Machine-learning estimates, not calculations

With estimated HSE06, we obtain for S on O's site next to interstitial Mn in β-Ga2O3 (C2/m) a complex binding energy (neutral pair from neutral constituents, energy released on pairing) of 0.01 eV. With ML-predicted HSE06, we obtain for the Si-N pair (Si_As–Nᵢ) in cubic boron monoarsenide (F4̄3m) a complex binding energy ((Si_As–Nᵢ)²⁻ from Si_As⁻ + Nᵢ⁻, energy released on pairing) of -0.35 eV. Calculations on the Hf-Li pair (Hf_Al–Li_Al) in alpha-aluminum(III) oxide with ML-predicted HSE06 (remark: shallow levels aren't counted) yield a (+/0) CTL below the CBM of 7.25 eV. Calculations on the complex formed by H at an interstitial site and vanadium at an interstitial site in diamond cubic elemental silicon (Fd3̄m) with ML-estimated HSE06 yield a complex binding energy (Fermi energy at mid-gap, energy released on pairing) of 1.48 eV. With estimated HSE06, we obtain for the Ti-C pair (Ti_Si–Cᵢ) in 4H-carborundum (remark: shallow levels aren't counted) a (2+/+) CTL above the VBM of 0.94 eV. Calculations on the Sc-W pair (Sc_Zn–W_In) in indium gallium zinc oxide (P2/m) (ordered arrangement of the alloy atoms) with estimated HSE06 yield a complex binding energy ((Sc_Zn–W_In)⁴⁺ from Sc_Zn⁺ + W_In³⁺, energy released on pairing) of -0.69 eV. With ML-predicted HSE06, we obtain for the C-Mg pair (C_O–Mg_Y) in bixbyite yttrium sesquioxide a complex binding energy ((C_O–Mg_Y)³⁺ from C_O⁴⁺ + Mg_Y⁻, energy released on pairing) of 2.66 eV. Calculations on Hf on Ga's site next to interstitial Li in wurtzite GaN (P63mc) with ML-estimated HSE06 yield a complex binding energy (neutral pair from neutral constituents, energy released on pairing) of -0.39 eV. Calculations on the Hf-Mo pair (Hf_Al–Mo_Al) in 2H-aluminium nitride with surrogate HSE06 (remark: shallow levels aren't counted) yield a (4+/3+) CTL above the VBM of 0.33 eV. With ML-HSE06, we obtain for Y on Hf's site next to interstitial Ni in HfO2 (Pca21) (remark: shallow levels aren't counted) a (0/−) CTL below the CBM of 2.65 eV. Calculations on the Cd-F pair (Cd_In–Fᵢ) in bixbyite diindium trioxide with ML-HSE06 (remark: shallow levels aren't counted) yield a (−/2−) CTL above the VBM of 1.54 eV. Calculations on the Li-O pair (Li_Si–Oᵢ) in β-trisilicon tetranitride with estimated HSE06 yield a complex binding energy ((Li_Si–Oᵢ)⁰ from Li_Si⁰ + Oᵢ⁰, energy released on pairing) of 1.85 eV. With ML-predicted HSE06, we obtain for the P-Co pair (P_O–Coᵢ) in rutile germanium(IV) oxide (P4₂/mnm) (remark: shallow levels aren't counted) a (+/0) CTL above the VBM of 3.03 eV. With ML-predicted HSE06, we obtain for the B-Mn pair (B_Zr–Mnᵢ) in monoclinic zirconium(IV) oxide a complex binding energy (Fermi level at the host's own trapped hole's level, energy released on pairing) of 1.19 eV. With surrogate r2SCAN, we obtain for V_Ga-mediated W_Ga diffusion in gallium monoarsenide (F4̄3m) (zinc-blende, q=0) a migration barrier of 2.27 eV. Calculations on the Be-F pair (Beᵢ–Fᵢ) in zinc-blende Si₀.₅Ge₀.₅ (ordered arrangement of the alloy atoms) with ML-estimated HSE06 yield a complex binding energy (neutral pair from neutral constituents, energy released on pairing) of 1.02 eV. Calculations on the Sn-O pair (Sn_Zn–Oᵢ) in zinc-blende ZnS (F4̄3m) with estimated HSE06 (remark: shallow levels aren't counted) yield a (2+/0) CTL above the VBM of 0.97 eV. Calculations on Nᵢ diffusion in cadmium(II) telluride (F4̄3m) (zinc-blende, q=-3) with surrogate r2SCAN yield a migration barrier of 1.31 eV. Calculations on Si on Ca's site next to W on Ca's site in CaF2 (Fm-3m) with ML-predicted HSE06 yield a complex binding energy ((Si_Ca–W_Ca)²⁻ from Si_Ca⁻ + W_Ca⁻, energy released on pairing) of 1.79 eV. Calculations on As migration by the vacancy mechanism in TiO2 (P42/mnm) (rutile, on O's site, paired with a vacancy of O, charge +1) with surrogate HSE06 yield a migration barrier of 1.89 eV. With ML-r2SCAN, we obtain for Ta migration by the interstitial mechanism in Ge (Fd-3m) (diamond-cubic, charge 0) a migration barrier of 1.78 eV. Calculations on interstitial vanadium diffusion in hafnium(IV) silicate (I4₁/amd) (zircon-type, q=+5) with surrogate r2SCAN yield a migration barrier of 1.04 eV. With surrogate HSE06, we obtain for the Be-Na pair (Be_Zr–Na_Zr) in ordered Hf₀.₅Zr₀.₅O₂ (Pc) (ordered arrangement of the alloy atoms) a complex binding energy ((Be_Zr–Na_Zr)⁻ from Be_Zr⁰ + Na_Zr⁻, energy released on pairing) of 1.78 eV. Calculations on the Sc-O pair (Sc_Si–Oᵢ) in α-quartz silicon(IV) oxide with ML-predicted HSE06 yield a complex binding energy ((Sc_Si–Oᵢ)²⁻ from Sc_Si⁻ + Oᵢ⁻, energy released on pairing) of -0.43 eV. With ML-r2SCAN, we obtain for As migration by the vacancy mechanism in TiN (Fm-3m) (rock-salt, on Ti's site, paired with a vacancy of Ti) a migration barrier of 3.34 eV. Calculations on Iᵢ diffusion in gallium monophosphide (F4̄3m) (zinc-blende, q=-1) with surrogate HSE06 yield a migration barrier of 1.07 eV. With ML-estimated HSE06, we obtain for the Sr-N pair (Sr_Ti–Nᵢ) in antiferrodistortive strontium titanium trioxide (remark: shallow levels aren't counted) a (2+/0) CTL above the VBM of 0.97 eV. Calculations on V_N-mediated Al_N diffusion in tantalum(III) nitride (P6̄m2) (WC-type) with ML-predicted r2SCAN yield a migration barrier of 5.18 eV.